crystal & space group & case & method & remark & result \\
\hline
orthorhombic MnCuPr$_2$O$_6$ & No. 42 & - & ML-r2SCAN+U & - & hole mass 1.11 m0 \\
triclinic Pd$_2$CaCdSm$_4$S$_{12}$ & No. 2 & - & ML-r²SCAN & - & electronic part of the relative permittivity at the r²SCAN level 9.5 \\
orthorhombic PdGe & No. 62 & germanium–palladium anti-site defect pair, charge: 0 & ML-r²SCAN & - & close anti-site pair energy 2.13 eV \\
monoclinic Sn$_2$Zn$_3$GeF$_{18}$ & No. 5 & - & ML-r²SCAN & - & estimated bandgap energy 4.13 eV \\
tetragonal Ir$_4$Rh$_3$ & No. 139 & (105) slab & ML-r²SCAN & - & workfunction 5.29 eV \\
amorphous SiO$_2$/HfO$_2$ with a mixed-oxide dipole layer (75% Ta, 25% Sm) & - & - & ML-r²SCAN & a learned potential made the glass; this method failed a lab check; the HfO2 is largely crystalline & ΔV$_T$ -0.194 V \\
a-Si$_{0.57}$Hf$_{0.43}$O$_2$ & - & - & ML-r2SCAN+rVV10 & a learned potential made the glass & dens. 5.00 g/cm³ \\
Ca2NiPd4Mg3 & P-4m2 & - & ML-r²SCAN & - & modulus of rigidity (G) 24.3 GPa \\
triclinic C$_{16}$H$_{17}$ClO$_4$ & No. 2 & - & ML-r2SCAN+rVV10 & - & electron band mass 9.6 m0 \\
a-HfSrO$_x$N$_y$ (Hf:Sr = 90:10, O:N = 32:68) & - & - & ML-r2SCAN+rVV10 & a learned potential made the glass & dens. 9.52 g/cm³ \\
a-Y$_{0.47}$Si$_{0.28}$Ta$_{0.25}$O$_{1.89}$ & - & - & ML-r²SCAN & a learned potential made the glass & estimated band gap including tail states 4.12 eV \\
amorphous Hf54Te46 oxide & - & - & ML-r²SCAN & a learned potential made the glass & zero-frequency dielectric constant 17.1 \\
cubic Hf$_3$Te$_2$O$_{12}$ & No. 230 & interstitial Te diffusion, ion charge: 2, path: the easiest & ML-HSE06 on a learned potential's paths & - & barrier height for migration 1.67 eV \\
triclinic Sn$_2$InLiP$_4$ & No. 2 & - & ML-r²SCAN & - & modulus of rigidity (G) 28.3 GPa \\
face-centered cubic Au (111) on top of orthorhombic Ag₂BaSnSe₄ (001) & - & - & ML-r2SCAN+rVV10 with HSE06 band edges & this method failed a lab check & Schottky barrier Φ$_n$ 0.73 eV \\
Tl solute in Al at 550 K & - & - & ML-r²SCAN & - & grain boundary segregation free energy -0.76 eV \\
MgCdTeSe & R3m & (0001) surface & ML-r²SCAN & - & γ$_{surf}$ 0.51 J m⁻² \\
rhombohedral Al$_2$Ba$_3$Si$_3$ & No. 155 & - & ML-r²SCAN & - & formation energy -0.42 eV atom⁻¹ \\
monoclinic Be$_2$NaCsF$_6$ & No. 15 & - & ML-r²SCAN & - & electron band mass 0.57 m0 \\
cubic MoMg$_3$O$_6$ & No. 205 & neutral vacant O site, O-rich limit & ML-r²SCAN & - & formation energy 4.64 eV \\
YGa2BiO6 & Pna21 & - & ML-r2SCAN+U & - & modulus of rigidity (G) 66 GPa \\
monoclinic Sn$_4$Cd$_3$PbLi$_8$S$_{15}$ & No. 6 & - & ML-r²SCAN & - & modulus of rigidity (G) 15.8 GPa \\
In$_{0.125}$Al$_{0.875}$P/In$_{0.3125}$Ga$_{0.6875}$P heterojunction grown on GaAs(110) & - & - & ML-HSE06 + spin-orbit coupling & this method failed a lab check & VBM of In$_{0.125}$Al$_{0.875}$P relative to In$_{0.3125}$Ga$_{0.6875}$P -0.43 eV \\
tetragonal Cu$_2$CrO$_4$ & No. 88 & - & ML-r²SCAN & without LO-TO splitting & highest Γ-point phonon frequency 783 cm-1 \\